compound & symmetry & system & functional & remark & transition level above valence band (+1/0) [eV] \\
\hline
MgTiRhAl & F-43m & Mg on Rh's site & ML-r2SCAN+rVV10 with HSE06 band edges & further charges may be stable & 0.43 \\
monoclinic Ba3Ga2N4 & C2/c & Ga antisite on the N site & ML-HSE06 & further charges may be stable & 1.12 \\
BP & F-43m & S on P's site & ML-r2SCAN with HSE06 band edges & further charges may be stable & 1.85 \\
tetragonal PdBe2O4 & P42/mbc & Cl-on-O substitution & ML-HSE06 & further charges may be stable & 1.82 \\